Surrogate-model predictions

## alpha-quartz SiO2, substitutional Al on the Si sublattice next to substitutional Br on the O sublattice
ML-predicted HSE06 results
remark: shallow levels aren't counted
0/-2 level, VBM-referenced: 6.84 eV

## rock-salt MgO, first-neighbour pair formed by a single Mn interstitial and the K interstitial
ML-HSE06 results
charge-conserving binding energy for K_i(+1) + Mn_i(+3) → K_i–Mn_i(+4): -0.97 eV

## zinc-blende GaAs, Ta on Ga's site next to Te on As's site
ML-HSE06 results
stabilization energy of the pair in Ta_Ga(+2) + Te_As(+1) → Ta_Ga–Te_As(+3): -0.75 eV

## SiC (P63mc), interstitial Ta atom [+5], 4H
ML-estimated r2SCAN results
kinetic barrier to long-range diffusion: 2.22 eV

## hafnon, HfSiO4, Zn_Si-Zn_Si pair
surrogate HSE06 results
remark: shallow levels aren't counted
(-2/-3) level measured from the valence band maximum: 2.22 eV

## bulk 2H-WS2, F on interstitial sites, q = +1
surrogate r2SCAN results
hopping barrier for long-range diffusion: 1.26 eV

## rutile TiO2, W-on-Ti substitution and one P atom in place of a host Ti atom on neighbouring sites
estimated HSE06 results
stabilization energy of the pair in P_Ti(-1) + W_Ti(-1) → P_Ti–W_Ti(-2): 0.04 eV

## bixbyite In₂O₃ (Ia-3, No. 206), complex of a Si-for-In substitution and vanadium in an interstitial position
estimated HSE06 hybrid DFT results
pairing energy (Si_In⁺ + vanadiumᵢ³⁺ ⇌ (Si_In–vanadiumᵢ)⁴⁺, positive if bound): -0.08 eV

## monoclinic ZrO2 (P21/c), nearest-neighbor pair of substitutional carbon on the zirconium sublattice and arsenic in place of one oxygen atom
ML-estimated HSE06 results
remark: shallow levels aren't counted
(+1/-1) level measured from the valence band maximum: 2.67 eV

## theta-Al2O3, complex of a single Zr atom replacing Al and the Co_i defect at nearest-neighbour separation
ML-HSE06 results
binding energy evaluated at the conduction band's bottom: 0.83 eV

## ZnTe (F-43m), Ga migration by the interstitial mechanism, zinc-blende, charge +3
ML-predicted HSE06 results
hopping barrier for long-range diffusion: 1.11 eV

## Hf0.5Zr0.5O2 in hafnia's polar orthorhombic form, with Hf and Zr in alternate (001) planes, Al on Hf's site next to Ge on Zr's site
ML-predicted HSE06 results
complex binding energy with E_F at the conduction band's bottom: 0.08 eV

## InGaZnO4 (P2/m), Ag_In-Li_Zn complex, an ordered alloy
ML-predicted HSE06 results
pair binding energy (Ag_In(-1) + Li_Zn(-1) → Ag_In–Li_Zn(-2)): -0.17 eV

## C (Fd-3m), C monovacancy as a nearest neighbour of the Mn interstitial
ML-predicted HSE06 results
remark: shallow levels aren't counted
transition level above valence band (0/-1): 3.52 eV

## ceria (CeO2) (Fm-3m), nearest-neighbour pair of substitutional F on the O site and a single C atom replacing Ce
ML-estimated HSE06 results
remark: shallow levels aren't counted
charge transition level (+1/-1) below the conduction band minimum: 0.67 eV

## polar orthorhombic HfO2, hafnium vacancy paired with an extra, interstitial chromium atom
ML-HSE06 results
binding energy (positive if they attract) (v_Hf(-4) + Cr_i(-1) → v_Hf–Cr_i(-5)): 0.56 eV

## wurtzite GaN, Co interstitial beside a Mn atom occupying a Ga site
ML-predicted HSE06 results
binding energy (positive if they attract) (Mn_Ga(0) + Co_i(+2) → Mn_Ga–Co_i(+2)): 0.85 eV

## β-Ga2O3, Re on Ga's site next to Ta on Ga's site
surrogate HSE06 results
remark: shallow levels aren't counted
ε(+3/+2) measured down from the conduction band edge: 1.49 eV

## SiGe, interstitially diffusing Co with charge +1, ordered zinc-blende
ML-r2SCAN results
kinetic barrier to long-range diffusion: 0.57 eV

## Si-I, Al_Si-Zn_Si complex
ML-predicted HSE06 results
binding energy (positive if they attract) (Al_Si(-1) + Zn_Si(+1) → Al_Si–Zn_Si(0)): 1.16 eV

## diamond-cubic Ge (Fd-3m), interstitial Cl next to interstitial Li
ML-predicted HSE06 results
binding energy (positive if they attract) (Fermi level at the conduction band's bottom): 0.46 eV

## cubic Y2O3 (Ia-3), As_O-V_O pair
estimated HSE06 results
remark: shallow levels aren't counted
transition level above valence band (+2/+1): 2.05 eV

## wurtzite AlN (P63mc), Sr-on-Al substitution directly beside O at a site normally held by N
ML-predicted HSE06 results
remark: shallow levels aren't counted
transition level above valence band (+1/0): 0.68 eV

## wurtzite ZnO, Zn_i interstitial beside a lithium atom at an interstitial site
surrogate HSE06 results
remark: shallow levels aren't counted
transition level for +3/+1 relative to the VBM: 2.28 eV

## rhombohedral LiTaO3, vanadium diffusing interstitially, charge state +3
ML-estimated r2SCAN results
migration barrier: 2.03 eV

## cuprite Cu2O, W on Cu's site next to a vacancy of O
ML-HSE06 results
binding energy evaluated at mid-gap: 0.07 eV

## zinc-blende GaP, Zn on Ga's site next to interstitial Mn
ML-HSE06 results
remark: shallow levels aren't counted
0/-1 thermodynamic level (from VBM): 1.74 eV

## h-BN (P63/mmc), C_B-Ga_N complex
ML-predicted HSE06 results
binding energy with the Fermi level at the conduction band's bottom: 2.28 eV

## bixbyite Sc2O3, Cl_O bound to a nearest-neighbour O vacancy carrying total charge +1
ML-predicted r2SCAN results
hopping barrier for long-range diffusion: 2.96 eV

## β-Si3N4 (P63/m), Si atom at an interstitial site beside Sn substituting for Si
ML-estimated HSE06 results
complex binding energy, Sn_Si(0) + Si_i(+2) → Sn_Si–Si_i(+2): 0.27 eV

## 2H-WSe2 (P63/mmc), Ti on the W sublattice with Sc occupying one W site as its nearest neighbour
ML-HSE06 results
binding energy (positive if they attract) (between neutral defects): 0.63 eV

## fcc Ir, He_i
ML-r2SCAN results
hopping barrier for long-range diffusion: 0.36 eV